Surrogate-model predictions

compound, space group, system, theory, remark, result
cubic yttria, Ia-3, P–P defect pair (P_{Y}–P_{Y}), surrogate HSE, shallow levels aren't counted, (+4/+2) level relative to the valence band maximum 3.04 eV
zincblende zinc sulphide, F-43m, F–H defect pair (F_{S}–H_{i}), ML-predicted HSE, shallow levels aren't counted, (+2/0) level relative to the valence band maximum 1.39 eV
zircon (ZrSiO4), -, Be–Fe defect pair (Be_{Zr}–Fe_{i}), estimated HSE, shallow levels aren't counted, (0/-1) level's depth below the conduction band minimum 2.74 eV
TaN, P-6m2, "C migration by the vacancy mechanism, WC-type, on Ta's site, paired with a vacancy of Ta", surrogate r²SCAN, -, migration barrier 3.43 eV
α-quartz silicon dioxide, -, Na–O defect pair (Na_{i}–O_{i}), ML-HSE, shallow levels aren't counted, donor ionization energy (+1/0) 5.02 eV
rhombohedral LAO, -, As–Ni defect pair (As_{O}–Ni_{Al}), estimated HSE, -, Eb (> 0 is attractive) for EF at midgap 0.47 eV
rutile stannic oxide, -, "Ta hopping between interstitial positions, q=+1", ML-predicted HSE, -, migration barrier 1.51 eV
CdTe (cadmium telluride), -, "F hopping between interstitial positions, q=-1", ML-r²SCAN, -, migration barrier 0.93 eV
monoclinic zirconium dioxide, -, Nb–Be defect pair (Nb_{Zr}–Be_{i}), ML-estimated HSE, -, Eb (> 0 is attractive) for neutral pair from neutral constituents 0.41 eV
diamond-cubic carbon, -, "Sr–vacancy pair moving on the C sublattice, q=+2", estimated r²SCAN, -, migration barrier 8.22 eV
MgO (magnesia), -, As–F defect pair (As_{Mg}–F_{O}), surrogate HSE, shallow levels aren't counted, (+2/0) level relative to the valence band maximum 4.25 eV
hexagonal boron nitride, -, Mo–Mo defect pair (Mo_{B}–Mo_{B}), ML-estimated HSE, shallow levels aren't counted, (+1/0) level relative to the valence band maximum 2.99 eV